Q: What does ML-r2SCAN+rVV10 with HSE06 band edges give for the beryllium vacancy (VBe) in CaMnBeP2 (P21/m, No. 11) (remark: further charges may be stable)?
A: The ε(−/0) − E_v is 0.16 eV.

Q: What does ML-r²SCAN give for the neutral iron vacancy (Vac_Fe) in VCrFe (P4/nmm, No. 129) (Fe-rich)?
A: The defect formation energy is 2.32 eV.